Rough figures, taken from calculations and perturbed at random

Formula; Symmetry; System; Functional; Remark; Result
3C-SiC; -; carbon vacancy beside oxygen on the carbon site; approximate HSE06; -; binding energy (attraction positive) for O_C(+1) + v_C(0) → O_C–v_C(+1) 1.76 eV
rutile TiO2; -; Mg_Ti substitutional defect and Mg at a site normally held by Ti side by side; approximate HSE06; "sensitive to the host's soft mode; Mg_Ti–Mg_Ti(-4) may not be converged"; fixed-charge binding energy (q = -4) -0.21 eV
crystalline InGaZnO4, with Ga and Zn ordered in rows; -; one Sn atom in place of a host In atom as a nearest neighbour of the O interstitial; approximate HSE06; -; binding energy (positive if they attract) (Sn_In(+1) + O_i(0) → Sn_In–O_i(+1)) -0.08 eV
diamond; -; Ge_C-P_C pair; approximate HSE06; -; binding energy (positive if they attract) (between neutral defects) -1.77 eV
zinc-blende GaAs; -; In_Ga substitution beside Ga in place of one As atom; approximate HSE06; -; energy gain upon Ga_As(-1) + In_Ga(0) → Ga_As–In_Ga(-1) 0.09 eV
alpha-quartz SiO2; P3221; Li at an interstitial site in the first coordination shell of Zr on the Si sublattice; approximate HSE06; -; binding energy in the neutral charge state 1.28 eV
rock-salt MgO; -; vacancy of Mg next to interstitial H; approximate HSE06; -; binding energy (attraction positive) for v_Mg(-2) + H_i(+1) → v_Mg–H_i(-1) 2.71 eV
2H-MoS2; P63/mmc; O_S-V_S complex; approximate HSE06; -; binding energy (positive if they attract) (Fermi level at the valence band's top) 0.13 eV
zinc-blende GaP; -; Te atom occupying a P site beside a Cd_Ga substitution; approximate HSE06; -; binding energy for E_F pinned at mid-gap 0.65 eV
wurtzite GaN; -; As replacing a N atom next to Sc at a Ga site; approximate HSE06; -; complex binding energy for total charge 0 -0.18 eV
β-Ga2O3; -; Zn at a site normally held by Ga in the first coordination shell of substitutional Mg on the Ga site; approximate HSE06; -; fixed-charge binding energy for Mg_Ga(0) + Zn_Ga(0) → Mg_Ga–Zn_Ga(0) 0.23 eV
wurtzite ZnO; P63mc; copper replacing a zinc atom next to a zinc interstitial; approximate HSE06; -; binding energy (positive if they attract) (Fermi level at the conduction band's bottom) 2.45 eV
α-Al2O3; -; single C atom replacing O in the first coordination shell of Hf on the Al sublattice; approximate HSE06; -; binding energy of the complex formed via C_O(-1) + Hf_Al(+1) → C_O–Hf_Al(0) 1.32 eV
HfZrO4; Pc; N substituting for O next to a W_Hf substitution, an ordered alloy; approximate HSE06; a level of N_O–W_Hf may be missing; binding energy (positive if they attract) (N_O(-1) + W_Hf(+1) → N_O–W_Hf(0)) 0.74 eV
2H-AlN; -; beryllium substituting for aluminum paired with titanium substituting for aluminum; approximate HSE06; -; association energy for Be_Al(-1) + Ti_Al(+1) → Be_Al–Ti_Al(0) 0.91 eV
quartz-type GeO2; -; single O vacancy with the O vacancy as its nearest neighbour; approximate HSE06; -; fixed-charge binding energy (q = 0) 0.06 eV
In0.5Ga0.5As, with In and Ga in alternate (001) planes (the real alloy is mostly random); -; S on As's site next to Zn on Ga's site; approximate HSE06; -; binding energy (positive if they attract) (S_As(+1) + Zn_Ga(-1) → S_As–Zn_Ga(0)) -0.32 eV
bixbyite In2O3; Ia-3; Ga occupying one In site immediately neighbouring the W-on-In substitution; approximate HSE06; -; binding energy at E_F = the conduction band's bottom -0.03 eV
β-Si3N4; -; Al_Si-B_Si pair; approximate HSE06; -; binding energy (attraction positive) for Al_Si(-1) + B_Si(0) → Al_Si–B_Si(-1) 0.9 eV
diamond-cubic Ge; Fd-3m; complex of substitutional sulfur on the germanium sublattice and a Sn_Ge substitution; approximate HSE06; -; binding energy of the neutral pair 0.92 eV
monoclinic ZrO2; -; Sc on the Zr sublattice and the Si-on-Zr substitution side by side; approximate HSE06; "some electrons of Sc_Zr–Si_Zr(-3) may be the host's own; some electrons of Si_Zr(-2) may be the host's own"; defect-pair binding energy for Sc_Zr(-1) + Si_Zr(-2) → Sc_Zr–Si_Zr(-3) -0.12 eV
HfO2; Pca21; single La atom replacing Hf as a nearest neighbour of interstitial H; approximate HSE06; "the host may rearrange around La_Hf–H_i(+2); the host may rearrange around La_Hf(+1)"; energy gain upon La_Hf(+1) + H_i(+1) → La_Hf–H_i(+2) 0.2 eV
zinc-blende ZnSe; -; one Al atom in place of a host Zn atom with the H interstitial as its nearest neighbour; approximate HSE06; -; pair binding energy (Al_Zn(+1) + H_i(-1) → Al_Zn–H_i(0)) 1.83 eV
rutile SnO2; -; nearest-neighbor pair of N at an O site and Al replacing a Sn atom; approximate HSE06; -; binding energy of the pair in charge state -1 0.36 eV
c-Si; -; Pt on Si's site next to S on Si's site; approximate HSE06; -; pair binding energy at total charge 0 1.45 eV
rhombohedral LaAlO3; -; Hf_Al-Mg_Al complex; approximate HSE06; -; reaction energy gain for Hf_Al(+1) + Mg_Al(-1) → Hf_Al–Mg_Al(0) 0.08 eV
cuprite Cu2O; -; Cl substituting for O in the first coordination shell of the O vacancy; approximate HSE06; -; binding energy (positive if they attract) (Cl_O(+1) + v_O(0) → Cl_O–v_O(+1)) 0.49 eV
hexagonal BN; -; single O atom replacing N paired with the Al_B substitutional defect at nearest-neighbour distance; approximate HSE06; -; charge-neutral pair binding energy 1.88 eV
wurtzite BeO; -; B atom occupying a Be site beside a B atom occupying a Be site; approximate HSE06; -; reaction energy gain for B_Be(+1) + B_Be(+1) → B_Be–B_Be(+2) -0.86 eV